Values estimated by a neural network for possibly hypothetical materials:

Task: estimate the ML-r2SCAN+rVV10 result for Cs4MgAt6 (space group R-3c).
Answer: volume 49 Å³ per atom

Task: estimate the ML-r2SCAN result for cubic Au1 In1 Ni1 Zr1 (space group F-43m).
Answer: sunlight absorbed by an opaque piece 47 %

Q: What does ML-r2SCAN+rVV10 give for rhombohedral Bi2 Na3 Te3 Zr10 (space group R3m)?
A: The sunlight absorbed by an opaque piece is 51 %.

Task: estimate the ML-r2SCAN result for monoclinic Cu2 Fe1 La6 (space group P2₁/c).
Answer: states at Fermi level 1.0 per eV per atom